Estimates, from a fitted model

What's the ML-estimated band-gap energy of ZnW0.46Mo0.54O4? It's 4.04 eV.

What's the ML-estimated band-gap energy of Mg3Ge3Fe2O12? It's 2.94 eV.

What's the ML-estimated band-gap energy of Rb2ReF4I0.4Br1.6? It's 1.96 eV.

What's the ML-estimated band-gap energy of Bi1.72Sb0.28YO4Cl? It's 2.24 eV.

What's the ML-estimated thermal conductivity of SmAgN2 (I4/mmm)? It's 4.7 W/(m K).

What's the ML-estimated elastic constant C11 of Be2Pt? It's 410 GPa.

What's the ML-estimated Debye temperature of Ca0.61La0.39FeAs2? It's 270 kelvin.

What's the ML-estimated formation enthalpy of B5F21Ho2? It's -3.48 eV per atom.